# Predictions of a model fitted to DFT for known or invented materials (not simulated directly)

crystal; method; remark; formation energy per atom [eV/atom]
non-crystalline Hf–Sc–Ge–O (21.1 at.% Hf, 8 at.% Sc, 5.5 at.% Ge and 65.3 at.% O); ML-r2SCAN+rVV10; a learned potential made the glass; -3.4
non-crystalline SnAsSb (atomic ratio Sn:As:Sb = 40:5:55); ML-r2SCAN+rVV10; a learned potential made the glass; 0.1
non-crystalline Ba–W–Zr–O (18.8 at.% Ba, 12.4 at.% W, 4.3 at.% Zr and 64.5 at.% O); ML-r2SCAN+rVV10; a learned potential made the glass; -3.0
amorphous Si53Mg34P13 oxide; ML-r2SCAN+rVV10; a learned potential made the glass; -2.9
a-AlTaB (atomic ratio Al:Ta:B = 78:10:12); ML-r2SCAN; a learned potential made the glass; 0.1
a-SnSb (atomic ratio Sn:Sb = 95:5); ML-r2SCAN+rVV10; a learned potential made the glass; 0.1
a-CoAlCuNb (atomic ratio Co:Al:Cu:Nb = 55:20:16:9); ML-r2SCAN; a learned potential made the glass; 0.0
a-Ni64Co12Ta9B15; ML-r2SCAN; a learned potential made the glass; -0.1
amorphous Ga68Zn32 oxide; ML-r2SCAN+rVV10; a learned potential made the glass; -1.9
non-crystalline Si–Na–K–O (25.3 at.% Si, 9.1 at.% Na, 7 at.% K and 58.6 at.% O); ML-r2SCAN+rVV10; a learned potential made the glass; -2.8
amorphous La52Sr48 oxide; ML-r2SCAN+rVV10; a learned potential made the glass; -3.3
non-crystalline Si–Al–O (19.2 at.% Si, 17 at.% Al and 63.8 at.% O); ML-r2SCAN+rVV10; a learned potential made the glass; -3.0